Rough figures, taken from calculations and perturbed at random

- monoclinic HfO2, missing oxygen atom beside a carbon atom occupying an oxygen site: approximate HSE06 0/-1 level, VBM-referenced 4.66 eV